Surrogate-model predictions

GaN, complex formed by cadmium at the gallium position and zirconium at the gallium position
functional: ML-estimated DFT-HSE06
association energy (Fermi energy at the conduction band edge, isolated defects minus complex): 0.57 eV

wurtzite AlN (P63mc), Mn on Al's site next to interstitial O
functional: surrogate DFT-HSE06
association energy ((Mn(Al)-O(i))⁺¹ formed from Mn(Al)⁺¹ + O(i)⁰, isolated defects minus complex): 0.66 eV

InGaZnO4 (P2/m), complex formed by sulfur at the oxygen position and a vacant gallium site, ordered mixed crystal
functional: surrogate DFT-HSE06
association energy ((S(O)-Va(Ga))⁺² formed from S(O)⁺² + Va(Ga)⁰, isolated defects minus complex): 4.97 eV

β-Ga2O3 (C2/m), complex formed by aluminum at the gallium position and molybdenum at the gallium position
functional: estimated DFT-HSE06
association energy ((Al(Ga)-Mo(Ga))⁺¹ formed from Al(Ga)⁰ + Mo(Ga)⁺¹, isolated defects minus complex): -0.02 eV

HfZrO4 (Pc), complex formed by lanthanum at the hafnium position and iron in an interstitial position, ordered mixed crystal
functional: surrogate DFT-HSE06
association energy ((La(Hf)-Fe(i))⁺¹ formed from La(Hf)⁻¹ + Fe(i)⁺², isolated defects minus complex): 0.6 eV

Ge, complex formed by a substitutional boron atom and a substitutional platinum atom
functional: ML-DFT-HSE06
association energy (neutral pair from neutral constituents, isolated defects minus complex): 0.27 eV

monoclinic HfO2 (P21/c), complex formed by lithium at the hafnium position and niobium at the hafnium position
functional: ML-predicted DFT-HSE06
association energy ((Li(Hf)-Nb(Hf))⁻² formed from Li(Hf)⁻³ + Nb(Hf)⁺¹, isolated defects minus complex): 1.01 eV

tetragonal rutile SnO2, complex formed by calcium at the tin position and selenium at the oxygen position
functional: surrogate DFT-HSE06
association energy ((Ca(Sn)-Se(O))⁻² formed from Ca(Sn)⁻² + Se(O)⁰, isolated defects minus complex): 0.28 eV

hexagonal La2O3, complex formed by chlorine at the oxygen position and zirconium at the lanthanum position
functional: ML-DFT-HSE06
association energy ((Cl(O)-Zr(La))⁰ formed from Cl(O)⁺¹ + Zr(La)⁻¹, isolated defects minus complex): 0.78 eV

3C-SiC, complex formed by silver at the carbon position and sulfur at the carbon position
functional: ML-estimated DFT-HSE06
association energy ((Ag(C)-S(C))⁺³ formed from Ag(C)⁺¹ + S(C)⁺², isolated defects minus complex): -0.44 eV

monoclinic ZrO2 (P21/c), complex formed by titanium at the zirconium position and tungsten at the zirconium position
functional: ML-estimated DFT-HSE06
association energy (Fermi energy at the conduction band edge, isolated defects minus complex): -0.17 eV

corundum (Al2O3), complex formed by scandium at the aluminum position and nitrogen in an interstitial position
functional: surrogate DFT-HSE06
association energy ((Sc(Al)-N(i))⁰ formed from Sc(Al)⁰ + N(i)⁰, isolated defects minus complex): 0.4 eV